Estimates for ideal, clean interfaces

ML-r2SCAN+rVV10 gives TiO₂ (100) (P4₂/mnm) on top of BiAlO₃ (112̄0) (R3c) an ideal work of separation (W_sep) of 2.27 J/m^2.
ML-r2SCAN+rVV10 gives I4/mmm SrGa4(103) on Fm-3m Ir(110) an ideal work of separation (W_sep) of 3.65 J/m^2.
ML-r2SCAN+rVV10 predicts that MoN (101̄1) (P6₃mc) on top of PrCd (110) (Pm3̄m) has an ideal work of separation (W_sep) of 2.75 J/m^2.
ML-r2SCAN+rVV10 predicts that SiO₂ (110) (I4̄2d) on top of ScNbO₄ (010) (P2/c) has an ideal work of separation (W_sep) of 2.57 J/m^2.
ML-r2SCAN+rVV10 gives Ibam V6Si5(011) on I41/amd ThCl4(100) (remark: this method failed a lab check: work of separation) an ideal work of separation (W_sep) of 0.61 J/m^2.
ML-r2SCAN+rVV10 gives Au (111) (Fm3̄m) on top of YB₁₂ (100) (Fm3̄m) an ideal work of separation (W_sep) of 2.04 J/m^2.
ML-r2SCAN+rVV10 predicts that NiSb₂ (110) (Pnnm) on top of LaH₂ (110) (Fm3̄m) has an ideal work of separation (W_sep) of 1.62 J/m^2.
ML-r2SCAN+rVV10 gives Sr₃BiN (110) (Pm3̄m) on top of HfO₂ (010) (Pbca) an ideal work of separation (W_sep) of 1.1 J/m^2.
ML-r2SCAN+rVV10 predicts that Pm-3m AuZn(100) on Pnma TiB(001) has an ideal work of separation (W_sep) of 3.72 J/m^2.
ML-r2SCAN+rVV10 predicts that ScPO₄ (100) (I4₁/amd) on top of CaBr₂ (010) (Pnnm) has an ideal work of separation (W_sep) of 0.55 J/m^2.
ML-r2SCAN+rVV10 gives I41/amd Mo2N(101) on Pnma Ni2Si(001) an ideal work of separation (W_sep) of 5.23 J/m^2.
ML-r2SCAN+rVV10 gives Pt (111) (Fm3̄m) on top of PrCd (111) (Pm3̄m) an ideal work of separation (W_sep) of 3.98 J/m^2.
ML-r2SCAN+rVV10 gives Ca₃BiN (100) (Pm3̄m) on top of Sr₂Si (100) (Pnma) an ideal work of separation (W_sep) of 1.45 J/m^2.
ML-r2SCAN+rVV10 gives Mg₃NF₃ (100) (Pm3̄m) on top of AgLaOS (102) (P4/nmm) an ideal work of separation (W_sep) of 1.13 J/m^2.
ML-r2SCAN+rVV10 predicts that P4/mmm FePt(001) on I41md TaP(001) has an ideal work of separation (W_sep) of 4.7 J/m^2.
ML-r2SCAN+rVV10 gives Fd-3m SrPd2(111) on Pm-3m TmAu(111) an ideal work of separation (W_sep) of 2.43 J/m^2.
ML-r2SCAN+rVV10 gives C2/m NiPS3(001) on Pnna BiTaO4(010) an ideal work of separation (W_sep) of 0.3 J/m^2.
ML-r2SCAN+rVV10 gives MnTe (101̄0) (P6₃/mmc) on top of AuBr (001) (P4₂/ncm) an ideal work of separation (W_sep) of 0.23 J/m^2.
ML-r2SCAN+rVV10 predicts that K₂Se (110) (Fm3̄m) on top of Sb₂S₃ (101) (Pnma) has an ideal work of separation (W_sep) of 0.42 J/m^2.
ML-r2SCAN+rVV10 gives Pt (111) (Fm3̄m) on top of NdNbO₄ (010) (C2/c) (remark: this method failed a lab check: work of separation) an ideal work of separation (W_sep) of 1.03 J/m^2.
ML-r2SCAN+rVV10 gives Rh (110) (Fm3̄m) on top of Mo (110) (Im3̄m) an ideal work of separation (W_sep) of 5.39 J/m^2.
ML-r2SCAN+rVV10 predicts that P63/mmc AuSn(10-11) on Immm Na2PtO2(011) (remark: this method failed a lab check: work of separation) has an ideal work of separation (W_sep) of 0.84 J/m^2.
ML-r2SCAN+rVV10 gives Pm-3m LaCd(110) on P-4m2 AlGaAs2(100) [zincblende (110)] (remark: this method failed a lab check: work of separation) an ideal work of separation (W_sep) of 1.89 J/m^2.
ML-r2SCAN+rVV10 predicts that Cmcm TaB(001) on I4/mcm TiSb2(101) has an ideal work of separation (W_sep) of 2.95 J/m^2.
ML-r2SCAN+rVV10 predicts that MoN (112̄0) (P6₃mc) on top of Si₂N₂O (100) (Cmc2₁) (remark: this method failed a lab check: work of separation) has an ideal work of separation (W_sep) of 3.18 J/m^2.
ML-r2SCAN+rVV10 gives ScAl₃C₃ (0001) (P6₃/mmc) on top of Si (111) (Fd3̄m) an ideal work of separation (W_sep) of 1.89 J/m^2.
ML-r2SCAN+rVV10 predicts that C2/m NbTe2(20-1) on P63/mmc SrIn2P2(0001) (remark: this method failed a lab check: work of separation) has an ideal work of separation (W_sep) of 1.03 J/m^2.
ML-r2SCAN+rVV10 predicts that MgB₂ (101̄1) (P6/mmm) on top of Ho₂O₃ (110) (Ia3̄) (remark: this method failed a lab check: work of separation) has an ideal work of separation (W_sep) of 1.59 J/m^2.
ML-r2SCAN+rVV10 gives Co₂Al₉ (001) (P2₁/c) on top of Cu₂CdSnTe₄ (001) (I4̄2m) (remark: this method failed a lab check: work of separation) an ideal work of separation (W_sep) of 1.33 J/m^2.
ML-r2SCAN+rVV10 predicts that VNi₃ (112) (I4/mmm) on top of InBi (102) (P4/nmm) has an ideal work of separation (W_sep) of 2.32 J/m^2.
ML-r2SCAN+rVV10 predicts that CaAgP (101̄0) (P6̄2m) on top of Cs₂SnCl₆ (111) (Fm3̄m) has an ideal work of separation (W_sep) of 0.81 J/m^2.
ML-r2SCAN+rVV10 gives AgMg (110)/corundum-structured In₂O₃ (011̄2) (remark: this method failed a lab check: a work of adhesion's change between two substrates) a separation work of 1.83 J/m^2.